Approximate values from a learned model for possibly hypothetical materials (not first-principles results):

[ML-r2SCAN+rVV10] (10-1) monoclinic NbS4 surface (C2/c): predicted surface electronic gap = 1.0 eV
[ML-DFT (r2SCAN)] (10-12) trigonal BiOsSbO6 surface (P-31c): predicted surface electronic gap = 0.2 eV
[ML-DFT (r2SCAN)] (001) tetragonal Ca3Cd2O4Cl2 surface (I4/mmm): predicted surface electronic gap = 2.3 eV
[ML-DFT (r2SCAN)] (100) monoclinic SnIrSe surface (P21/c): predicted surface electronic gap = 0.1 eV
[ML-DFT (r2SCAN)] (100) monoclinic Mg9Zn3C12Cl8 surface (C2/m): predicted surface electronic gap = 1.4 eV
[ML-DFT (r2SCAN)] CdIn4P4Se (R3m), (11-20) surface: predicted surface electronic gap = 0.9 eV
[ML-DFT (r2SCAN)] (10-1) monoclinic SmTa3O9 surface (P21/m) (remark: 4f levels left out): predicted surface electronic gap = 3.5 eV
[ML-DFT (r2SCAN)] (110) orthorhombic YBS3 surface (Pna21): predicted surface electronic gap = 2.4 eV
[ML-DFT (r2SCAN)] Rb2SiC2 (P-3m1), (21-30) surface: predicted surface electronic gap = 0.8 eV
[ML-r2SCAN+rVV10] (001) orthorhombic RbSbCl4 surface (Pnma): predicted surface electronic gap = 3.8 eV
[ML-DFT (r2SCAN)] monoclinic Ag2CrO2(PaO4) (C2/m), (20-1) surface: predicted surface electronic gap = 0.4 eV
[ML-r2SCAN+rVV10] Na2RuCl6 (C2/m), (100) surface: predicted surface electronic gap = 0.3 eV
[ML-r2SCAN+U] Ni2WO4 (C2/c), (110) surface: predicted surface electronic gap = 1.1 eV
[ML-DFT (r2SCAN)] Ca2MgO3 (C2/c), (001) surface: predicted surface electronic gap = 3.7 eV
[ML-r2SCAN+rVV10] BaCdSbI (R-3m), (0001) surface: predicted surface electronic gap = 0.5 eV
[ML-DFT (r2SCAN)] (11-20) trigonal LuYO3 surface (P3m1): predicted surface electronic gap = 3.8 eV
[ML-DFT (r2SCAN)] B2CS (I-42d), (110) surface: predicted surface electronic gap = 1.1 eV
[ML-r2SCAN+rVV10] (100) triclinic Sr2LaAlAg2Te3S3 surface (P-1): predicted surface electronic gap = 1.5 eV
[ML-r2SCAN+rVV10] (101) tetragonal MgHgZn2S4 surface (I-42m): predicted surface electronic gap = 1.7 eV
[ML-r2SCAN+U] (010) monoclinic Mg3FeO4 surface (P2/c): predicted surface electronic gap = 2.2 eV
[ML-DFT (r2SCAN)] Li4NiSeO6 (C2), (001) surface: predicted surface electronic gap = 2.5 eV
[ML-r2SCAN+rVV10] (011) orthorhombic BaZn2Sb2 surface (Pnma): predicted surface electronic gap = 0.1 eV
[ML-DFT (r2SCAN)] Pd3GeS4 (P42/m), (121) surface: predicted surface electronic gap = 0.3 eV
[ML-r2SCAN+rVV10] (110) tetragonal Zn2AlP5 surface (I-4): predicted surface electronic gap = 1.1 eV